Estimated by a model fitted to DFT

formula  theory  remark  result
hexagonal tantalum disulfide (0001)/orthorhombic Hf<sub>3</sub>AlN(010) interface  ML-r2SCAN+rVV10  -  work of separation per unit area 3.24 J m-2
cubic V<sub>3</sub>Sb(110)/rhombohedral aluminum fluoride (11-20) interface  ML-r2SCAN+rVV10  this method failed a lab check: work of separation  work of separation per unit area 1.19 J m-2
rhodium(111) coating on ilmenite-structured zinc metatitanate (10−14)  ML-r2SCAN+rVV10  this method failed a lab check: a work of adhesion's change between two substrates  interface separation energy 1.39 J m-2
orthorhombic strontium carbonate (101)/orthorhombic cesium sulfide (100) interface  ML-r2SCAN+rVV10  -  work of separation per unit area 0.49 J m-2
tetragonal tin(101)/rhombohedral HgIn(11-20) interface  ML-r2SCAN+rVV10  -  work of separation per unit area 0.98 J m-2
tetragonal zirconium dihydride (101)/trigonal MgAl<sub>2</sub>C<sub>2</sub>(0001) interface  ML-r2SCAN+rVV10  this method failed a lab check: work of separation  work of separation per unit area 2.47 J m-2
orthorhombic SrSn(010)/cubic TiRu(111) interface  ML-r2SCAN+rVV10  -  work of separation per unit area 2.01 J m-2
Cmcm CaTi2O4(001) on P6/mmm HfB2(10-11)  ML-r2SCAN+rVV10  -  work of separation per unit area 2.05 J m-2
cubic Co<sub>2</sub>MnGa(110)/trigonal barium zincate (01-12) interface  ML-r2SCAN+rVV10  this method failed a lab check: work of separation  work of separation per unit area 1.84 J m-2
P63/mmc Ti2GaC(10-10) on R-3m Bi(01-12)  ML-r2SCAN+rVV10  -  work of separation per unit area 1.41 J m-2
Pm-3m LaPb3(100) on I41/amd CaCrO4(110)  ML-r2SCAN+rVV10  this method failed a lab check: work of separation  work of separation per unit area 1.19 J m-2
tetragonal TiGa<sub>3</sub>(112)/orthorhombic Cu<sub>3</sub>Al(001) interface  ML-r2SCAN+rVV10  -  work of separation per unit area 2.67 J m-2
tetragonal dinickel boride (110)/cubic holmium monotelluride (100) interface  ML-r2SCAN+rVV10  -  work of separation per unit area 2.51 J m-2
P4/mmm TiAl(001) on P6/mmm YCu5(11-21)  ML-r2SCAN+rVV10  -  work of separation per unit area 3.48 J m-2
monoclinic zinc tungstate (110)/trigonal BaMg<sub>2</sub>P<sub>2</sub>(0001) interface  ML-r2SCAN+rVV10  -  work of separation per unit area 1.22 J m-2
hexagonal tantalum diboride (10-12)/cubic Na<sub>3</sub>OCl(100) interface  ML-r2SCAN+rVV10  this method failed a lab check: work of separation  work of separation per unit area 1.93 J m-2
Cmcm ScSi(010) on Fm-3m DyH2(111)  ML-r2SCAN+rVV10  -  work of separation per unit area 1.46 J m-2
monoclinic niobium pentoxide (100)/tetragonal bismuth oxytelluride (112) interface  ML-r2SCAN+rVV10  -  work of separation per unit area 0.51 J m-2
rhombohedral Ti<sub>8</sub>C<sub>5</sub>(0001)/monoclinic calcium dialuminate (110) interface  ML-r2SCAN+rVV10  this method failed a lab check: work of separation  work of separation per unit area 2.45 J m-2
Cmcm ZrSi2(001) on P63/mmc Tb(10-10)  ML-r2SCAN+rVV10  -  work of separation per unit area 2.99 J m-2
cubic zinc telluride (100)/cubic cesium auride (100) interface  ML-r2SCAN+rVV10  -  work of separation per unit area 1.19 J m-2
cubic Ba<sub>3</sub>SnO(100)/cubic lithium(100) interface  ML-r2SCAN+rVV10  -  work of separation per unit area 1.09 J m-2
orthorhombic palladium monogermanide (011)/orthorhombic barium zinc fluoride (110) interface  ML-r2SCAN+rVV10  this method failed a lab check: work of separation  work of separation per unit area 0.63 J m-2
hexagonal palladium silicide (10-10)/rhombohedral sodium lutetium sulfide (0001) interface  ML-r2SCAN+rVV10  this method failed a lab check: work of separation  work of separation per unit area 0.61 J m-2
tetragonal Zr<sub>2</sub>Ni(101)/trigonal CaCd<sub>2</sub>P<sub>2</sub>(10-11) interface  ML-r2SCAN+rVV10  this method failed a lab check: work of separation  work of separation per unit area 2.18 J m-2
orthorhombic platinum digermanide (110)/orthorhombic molybdenum digermanide (100) interface  ML-r2SCAN+rVV10  -  work of separation per unit area 2.21 J m-2
cubic tantalum(100)/hexagonal Pt<sub>2</sub>Si<sub>3</sub>(10-10) interface  ML-r2SCAN+rVV10  -  work of separation per unit area 4.19 J m-2
orthorhombic barium bromide (100)/cubic rubidium iodide (100) interface  ML-r2SCAN+rVV10  -  work of separation per unit area 0.32 J m-2
cubic YZn(110)/cubic Mo<sub>3</sub>Ge(100) interface  ML-r2SCAN+rVV10  -  work of separation per unit area 3.19 J m-2
F-43m AlAs(110) on P-4m2 InGaP2(100) [zincblende (110)]  ML-r2SCAN+rVV10  -  work of separation per unit area 1.95 J m-2
hexagonal rhodium monotelluride (10-11)/orthorhombic CaTi<sub>2</sub>O<sub>4</sub>(001) interface  ML-r2SCAN+rVV10  -  work of separation per unit area 1.47 J m-2
lead(111) coating on zirconia(110) (polar orthorhombic hafnia type)  ML-r2SCAN+rVV10  this method failed a lab check: a work of adhesion's change between two substrates  interface separation energy 0.64 J m-2